Rough figures, taken from calculations and perturbed at random

Task: estimate the approximate HSE06 result for a nitrogen–aluminum divacancy in wurtzite aluminium nitride in P63mc.
Answer: transition level above valence band (+2/+1) 1.21 eV

Task: estimate the approximate HSE06 result for a fluorine dopant on a carbon site in 4H-carborundum in P63mc.
Answer: transition level above valence band (+3/+1) 1.21 eV

Q: What does approximate HSE06 give for P on Ge's site next to a vacancy of Ge in α-quartz GeO2 in P3121 (remark: the host may rearrange around P_Ge–v_Ge(+1); the host may rearrange around P_Ge–v_Ge(0); P_Ge–v_Ge can rearrange into a lower defect)?
A: The transition level above valence band (+1/0) is 3.15 eV.

Q: What does approximate HSE06 give for a tin dopant on a gallium site complexed with a fluorine dopant on an oxygen site in β-gallium sesquioxide in C2/m?
A: The transition level above valence band (+2/0) is 3.62 eV.

Q: What does approximate HSE06 give for W on In's site next to a vacancy of Ga in InGaZnO4 in P2/m (an ordered alloy) (remark: W_In–v_Ga(0) can rearrange into a lower defect; W_In–v_Ga can rearrange into a lower defect)?
A: The transition level above valence band (+1/0) is 0.66 eV.

Q: What does approximate HSE06 give for a gallium vacancy complexed with a carbon dopant on a gallium site in hexagonal gallium mononitride?
A: The transition level above valence band (+2/+1) is 0.65 eV.

Task: estimate the approximate HSE06 result for a substitutional silicon impurity complexed with a substitutional magnesium impurity in cubic carbon (C) in Fd-3m.
Answer: transition level above valence band (+1/0) 0.07 eV

Q: What does approximate HSE06 give for a silicon dopant on a boron site complexed with an arsenic-on-boron antisite in cubic boron monoarsenide?
A: The transition level above valence band (+2/+1) is 0.99 eV.

Q: What does approximate HSE06 give for a tantalum dopant on a hafnium site complexed with a strontium dopant on a hafnium site in ferroelectric orthorhombic hafnium(IV) oxide (remark: the host may rearrange around Sr_Hf–Ta_Hf(+2); the host may rearrange around Sr_Hf–Ta_Hf(+1))?
A: The transition level above valence band (+2/+1) is 0.83 eV.

Task: estimate the approximate HSE06 result for B on Si's site next to Si on Hf's site in HfSiO4 in I41/amd (remark: the host may rearrange around B_Si–Si_Hf(+2)).
Answer: transition level above valence band (+2/0) 0.31 eV

Task: estimate the approximate HSE06 result for a silicon vacancy in zinc-blende SiGe in F-43m (alloy with ordered site occupancy).
Answer: transition level above valence band (-2/-3) 1.05 eV

Task: estimate the approximate HSE06 result for an interstitial fluorine atom complexed with a hafnium dopant on a silicon site in α-quartz silicon(IV) oxide in P3221 (remark: the host may rearrange around Hf_Si–F_i(0); Hf_Si–F_i can rearrange into a lower defect).
Answer: transition level above valence band (0/-1) 2.2 eV

Task: estimate the approximate HSE06 result for a selenium vacancy complexed with a rhenium dopant on a tungsten site in 2H-tungsten(IV) selenide.
Answer: transition level above valence band (0/-1) 0.9 eV

Q: What does approximate HSE06 give for a gallium dopant on an aluminum site complexed with a carbon dopant on an aluminum site in α-aluminum(III) oxide (remark: C_Al–Ga_Al(-1) has rearranged away from the named sites; C_Al–Ga_Al(-4) has rearranged away from the named sites; the host may rearrange around C_Al–Ga_Al(-4); C_Al–Ga_Al(-4) may not be converged)?
A: The transition level above valence band (-1/-4) is 6.28 eV.

Q: What does approximate HSE06 give for an oxygen vacancy complexed with a chlorine dopant on an oxygen site in monoclinic zirconium(IV) oxide?
A: The transition level above valence band (+3/+2) is 3.53 eV.

Task: estimate the approximate HSE06 result for Mg on Al's site next to N on O's site in rhombohedral LaAlO3 in R-3c (remark: Mg_Al–N_O(+1) has rearranged away from the named sites; the host may rearrange around Mg_Al–N_O(+1)).
Answer: transition level above valence band (+2/+1) 1.7 eV